These calculated values have been blurred a little, so none is exact

Crystal  System  Method  Remark  (−2/−3) charge transition level above the VBM [eV]
corundum (aluminum oxide)  carbon–zinc defect pair (CAl–ZnAl)  approximate HSE  C_Al–Zn_Al(-3) has rearranged away from the named sites; the host may rearrange around C_Al–Zn_Al(-3)  6.03